Surrogate-model predictions

Formula; Functional; Remark; Work of separation [J m⁻²]
Al5C3N(0001)/ZnO(11-20) interface; ML-r2SCAN+rVV10; -; 1.56
La(001)/polar orthorhombic hafnia-type ZrO2(100) interface; ML-r2SCAN+rVV10; this method failed a lab check: a work of adhesion's change between two substrates; 1.8
AuSn4(010)/FePt(101) interface; ML-r2SCAN+rVV10; -; 2.48
ScAl3(110)/Cr5B3(101) interface; ML-r2SCAN+rVV10; -; 3.88